Compound & Symmetry & Method & Sunlight absorbed by an opaque piece [%] \\
\hline
Ba-Ag-Zn compound BaAg$_{2}$Zn$_{2}$ & I4/mmm, tetragonal & ML-r²SCAN & 28.6 \\
Co3AgPd3Au & Pnn2 & ML-r²SCAN & 31.0 \\
erbium sulfide ErS$_{2}$ & P4/nmm, tetragonal & ML-r²SCAN & 43.5 \\
La-Al-Pd compound LaAlPd$_{4}$ & F$\bar{4}$3m, cubic & ML-r²SCAN & 41.3 \\
SmNi4P2 & #58 & ML-r²SCAN & 44.2 \\
Mo-Cu-Ag compound MoCu$_{2}$Ag & P4/mmm, tetragonal & ML-r²SCAN & 32.9 \\
vanadium carbide V$_{3}$C & Pmmn, orthorhombic & ML-r²SCAN & 40.4 \\
Ta-Rh-Pt compound TaRh$_{4}$Pt$_{2}$ & C2/m, monoclinic & ML-r²SCAN & 27.3 \\
Ca2ZnIr2In3 & Cm & ML-r²SCAN & 40.0 \\
Ac-Al-V compound Ac$_{3}$Al$_{2}$V$_{2}$ & Immm, orthorhombic & ML-r²SCAN & 43.2 \\
Ca-Rh-In compound Ca$_{8}$Rh$_{2}$In & C2/m, monoclinic & ML-r²SCAN & 40.6 \\
ZnGa$_{3}$As$_{2}$Pd$_{5}$Pt$_{10}$ & I4/mmm, tetragonal & ML-r²SCAN & 37.4 \\
BaZnPt & P63/mmc & ML-r²SCAN & 48.8 \\
Al15Ga10Sb5Pd18Pt12 & Immm & ML-r²SCAN & 37.3 \\
Mg5Pt6Ge & Cmmm & ML-r²SCAN & 34.3 \\
Al-Pd-Pt-Au compound AlPd$_{2}$PtAu$_{2}$ & P4/mmm, tetragonal & ML-r²SCAN & 34.5 \\
La-Au-Zn compound LaAu$_{8}$Zn$_{2}$ & C2/m, monoclinic & ML-r²SCAN & 32.0 \\
CrI$_{9}$Ge$_{2}$ & P4/mmm, tetragonal & ML-r²SCAN & 72.4 \\
calcium aluminum germanide Ca$_{2}$AlGe$_{2}$ & C2/m, monoclinic & ML-r²SCAN & 53.5 \\
zirconium titanium germanide Zr$_{6}$Ti$_{13}$Ge$_{6}$ & I4/mmm, tetragonal & ML-r²SCAN & 43.1 \\
Y-Ho-Mg-Ti compound YHoMg$_{2}$Ti$_{12}$ & P6$_{3}$/mmc, hexagonal & ML-r²SCAN & 39.8 \\
yttrium titanium nickel phosphide YTiNi$_{2}$P$_{2}$ & P6$_{3}$/mmc, hexagonal & ML-r²SCAN & 52.1 \\
La2Zn4Ga3Ge & P-4m2 & ML-r²SCAN & 38.1 \\
BPd2Ru3 & P63/mmc & ML-r²SCAN & 25.4 \\